# Estimates from a network trained on simulations

| formula | space group | theory | ΘD [K] |
|---|---|---|---|
| tetragonal AlZn3As3 | P-4m2, No. 115 | ML-r2SCAN+rVV10 | 328 |